Machine-learning estimates, not calculations

Compound  Case  Functional  Remark  Charge transition level (0/-2) below the conduction band minimum [eV]
monoclinic HfO2  single Li interstitial in the first coordination shell of substitutional K on the Hf site  surrogate HSE06  shallow levels aren't counted  4.09